| Crystal | Space group | Case | Method | Remark | Result |
|---|---|---|---|---|---|
| Cs2Be4Hg2S7 | P1 | V_S center | ML-HSE | further charges may be stable | (+/0) charge transition level above the VBM 1.31 eV |
| non-crystalline SiAlLaOxNy (Si:Al:La = 79:11:10, O:N = 40:60) | - | - | ML-r2SCAN+rVV10 | a learned potential made the glass | mass density 3.36 g/cm^3 |